Estimates for ideal, clean interfaces

We ran ML-r2SCAN+rVV10 on a cubic ZrW2 (110)/hexagonal CdSe (11-20) junction (remark: this method failed a lab check: work of separation) and found that its work of separation is 2.38 J/m².